Rough figures, taken from calculations and perturbed at random

approximate HSE06 run on α-Al2O3, nearest-neighbor pair of an extra, interstitial O atom and F replacing an O atom (remark: the host may rearrange around F_O–O_i(+2)) finished: complex binding energy, F_O(+1) + O_i(+1) → F_O–O_i(+2) = 0.13 eV